# Properties predicted by machine learning for known or invented materials

Compound & Symmetry & Case & Method & Depth of the defect's deepest level from the nearer band edge [eV] \\
\hline
Ag16Mg7HgGe8O32 & I-4 & interstitial H & ML-r2SCAN, against HSE06's band edges & 0.208 \\
tetragonal Tl$_{4}$UO$_{5}$ & I4/m & Ag substitutional on O ($\mathrm{Ag_{O}}$) & ML-r2SCAN, against HSE06's band edges & 0.84 \\
pyrite-type SiN$_{2}$ & - & Sb substitutional on Si ($\mathrm{Sb_{Si}}$) & ML-r2SCAN, against HSE06's band edges & 3.09 \\
orthorhombic ordered Sn$_{0.25}$Ge$_{0.75}$O$_{2}$ & Immm & Al substitutional on Ge ($\mathrm{Al_{Ge}}$) & ML-r2SCAN, against HSE06's band edges & 0.78 \\
foordite (SnNb$_{2}$O$_{6}$) & - & Zr substitutional on Nb ($\mathrm{Zr_{Nb}}$) & ML-r2SCAN, against HSE06's band edges & 0.58 \\
orthorhombic Ba$_{3}$In$_{2}$Sb$_{4}$ & Pnnm & Cl interstitial defect ($\mathrm{Cl_{i}}$) & ML-r2SCAN+rVV10, against HSE06's band edges & 0.154 \\
hexagonal Ba$_{3}$Te$_{2}$O$_{9}$ & P6$_{3}$/mmc & As substitutional on O ($\mathrm{As_{O}}$) & ML-r2SCAN, against HSE06's band edges & 1.92 \\
tetragonal MgCdZn$_{2}$S$_{4}$ & P$\bar{4}$m2 & As substitutional on S ($\mathrm{As_{S}}$) & ML-r2SCAN, against HSE06's band edges & 1.47 \\